Estimates for ideal, clean interfaces

Nb(110) on TaN(110) (rock salt structure) / ML-estimated r2SCAN+rVV10 (remark: this method has passed no lab check, and failed one on pairs that react) / interface separation energy: 4.24 J m⁻²
orthorhombic Sr3SiO(010) covered by cubic CsH(100) / ML-estimated r2SCAN+rVV10 / work of separation per unit area: 0.63 J m⁻²
Cmcm CaAg(010) on Cmc21 MoP2(010) / ML-estimated r2SCAN+rVV10 / work of separation per unit area: 1.84 J m⁻²
rhombohedral ScAlCO(01-12) covered by orthorhombic Pt2Ge3(201) / ML-estimated r2SCAN+rVV10 (remark: this method failed a lab check: work of separation) / work of separation per unit area: 1.87 J m⁻²
monoclinic In2Si2O7(110) covered by tetragonal NiSi3P4(100) / ML-estimated r2SCAN+rVV10 / work of separation per unit area: 0.7 J m⁻²
monoclinic Sb2AsS2(20-1) covered by orthorhombic LiC(112) / ML-estimated r2SCAN+rVV10 / work of separation per unit area: 0.45 J m⁻²
monoclinic As2Te3(100) covered by hexagonal YSi2(10-10) / ML-estimated r2SCAN+rVV10 (remark: this method failed a lab check: work of separation) / work of separation per unit area: 0.41 J m⁻²
tetragonal Pt2Si(101) covered by rhombohedral PtCoO2(11-20) / ML-estimated r2SCAN+rVV10 / work of separation per unit area: 2.02 J m⁻²